# Surrogate-model predictions for known or invented materials (not first-principles results)

Calculations on the (110) surface of orthorhombic Pt6Mg5Sc (No. 65) with ML-r²SCAN yield a surface energy of 1.63 J/m2. Calculations on the (010) surface of Mg2ZnO3 (C2/m) (from the bulk band edges) with ML-HSE yield an ionization energy of 6.21 eV. Calculations on cubic RuNiAg2O4 (No. 201) with ML-r2SCAN+U yield an estimated band gap of 0.33 eV. Calculations on amorphous Ti35Hf33Cu32 oxynitride with 45% N with ML-r2SCAN with HSE06's shift (remark: a learned potential made the glass; this method failed a lab check) yield an estimated Tauc gap of 2.95 eV. Calculations on the (10-1) surface of monoclinic Pt3LaSi (No. 12) with an ML model of the study of adsorption in HSE06 (starting from r2SCAN's structures) yield an adsorption energy of S by HSE06 of -1.68 eV. Calculations on La on Ca's site in CaMgP3O2N5 (P21/c) (in the growth that favours it most) with ML-r2SCAN with HSE06 band edges (remark: further charges may be stable) yield a formation energy with Fermi level in mid gap of 0.45 eV. Calculations on the (01-12) surface of trigonal CoNiS2 (No. 164) with ML-r²SCAN yield an adsorption energy of NH3 by r2SCAN of -0.93 eV. With ML-r²SCAN, we obtain for triclinic V3Ba5O12F (No. 2) a hole mass of 16.6 m_e. Calculations on amorphous Ta85Ca10In5 with ML-r²SCAN (remark: a learned potential made the glass) yield a density of 13.39 g/cm³. With ML-HSE, we obtain for the hydrogen interstitial in hexagonal Sr5V3O12F (strontium vanadate fluoride) (No. 176) (remark: further charges may be stable) a transition level above valence band (+1/0) of 3.81 eV. With ML-r²SCAN, we obtain for trigonal Mo2Ag4La3P4O4 (No. 156) (remark: without LO-TO splitting) a top optical phonon of 530 cm-1. Calculations on Zr on Sc's site in Sc2S3 (C2/m) (in the growth that favours it most) with ML-r2SCAN with HSE06 band edges (remark: further charges may be stable) yield a formation energy with Fermi level in mid gap of -0.73 eV. With ML-r2SCAN+rVV10 with HSE06 band edges, we obtain for Ca2V2O7(101)/La4Ti3O12(0001) a valence offset (film less substrate) of -0.61 eV. Calculations on amorphous Te36Sb30S22Se12 with ML-r2SCAN with HSE06's shift (remark: a learned potential made the glass; this method failed a lab check) yield an estimated Tauc gap of 0.85 eV. Calculations on cubic CuKBO3 (No. 198) with ML-r2SCAN+rVV10 yield a shear modulus of 22.9 GPa. With ML-r²SCAN, we obtain for amorphous W48Zn21Ni18Mo13 (remark: a learned potential made the glass) a density of 14.33 g/cm³. Calculations on amorphous Si44Y31Ga25 oxynitride with 12% N with an ML model of a learned potential yield a density of 3.80 g/cm³. With ML-r2SCAN+rVV10, we obtain for orthorhombic AlNa4NH4 (No. 36) a mean electron mass of 0.44 m_e. Calculations on the (100) surface of tetragonal BiSrBa2N (No. 123) with ML-r²SCAN yield a surface energy of 0.53 J/m2. Calculations on amorphous Te37Ge29Sb27Se7 with ML-r2SCAN+rVV10 (remark: a learned potential made the glass) yield a formation energy of 0.05 eV/atom. Calculations on the (102) surface of tetragonal RhBi2Tl (No. 123) with ML-r2SCAN+rVV10 yield a surface energy of 0.49 J/m2. With ML-rev-vdW-DF2, we obtain for SrMoON2 (Amm2) an estimated band gap of 0.43 eV. With ML-r2SCANh, we obtain for GaTaO4 (P3121) an estimated band gap of 6.07 eV. With ML-r²SCAN, we obtain for triclinic CuCsP2S6 (No. 1) (remark: without LO-TO splitting) a top optical phonon of 608 cm-1. With ML-r²SCAN, we obtain for cubic MnCoV6 (No. 200) a shear modulus of 94 GPa. With an ML model of a dielectric-dependent hybrid+SOC, we obtain for β-Ga2O3/β-Al1.5Ga0.5O3 on β-In0.25Ga1.75O3(010) (remark: this method failed a lab check) an electron barrier from the first layer into the second of 1.39 eV. With ML-RPBE, we obtain for the (101) surface of HfPtNb2 (Cmcm) an adsorption energy of N by RPBE of -2.49 eV. With ML-r2SCAN+rVV10, we obtain for the TiAl(101)/GeO2(100) (rutile structure) interface (remark: this method failed a lab check) a work of separation of 3.34 J/m². With ML-r2SCAN+rVV10 with HSE06 band edges, we obtain for Li3NbO4(100)/La2Zr2O7(110) a valence offset (film less substrate) of -0.24 eV. With ML-r²SCAN, we obtain for orthorhombic SnTaP (No. 62) a phonon-limited resistivity at 300 K of 59 μΩ cm. Calculations on the Pt3Sn(111)/TaN-terminated Ta2N(−12−11) (ε-Fe2N structure) interface with ML-r2SCAN+rVV10 (remark: this method failed a lab check) yield a work of separation of 4.02 J/m². With ML-r2SCAN with HSE06 band edges, we obtain for the hydrogen interstitial in monoclinic ZrF4 (zirconium(IV) fluoride) (No. 14) (remark: further charges may be stable) a transition level above valence band (+1/0) of 6.37 eV.